Ti2SiRh [P4/mmm, No. 123] was studied in ML-r2SCAN, where its reflectance (λ = 650 nm) equals 57 %.

TiWB4 [Immm, No. 71] was studied in ML-r2SCAN, where its reflectance (λ = 650 nm) equals 71 %.

Within ML-r2SCAN, Tb2Ni2Cd [Cmmm, No. 65] is found to have a reflectance (λ = 650 nm) of 58 %.

UMn2NbNi2Ge2 [P4/mmm, No. 123] was studied in ML-r2SCAN, where its reflectance (λ = 650 nm) equals 54 %.

ScMgPdCu [F-43m, No. 216] was studied in ML-r2SCAN, where its reflectance (λ = 650 nm) equals 70 %.

Within ML-r2SCAN, SrSc3Sb [I4mm, No. 107] is found to have a reflectance (λ = 650 nm) of 43 %.

AuIrGe [Pnma, No. 62] was studied in ML-r2SCAN, where its reflectance (λ = 650 nm) equals 54 %.

CuNiTe2 [P-1, No. 2] was studied in ML-r2SCAN, where its reflectance (λ = 650 nm) equals 57 %.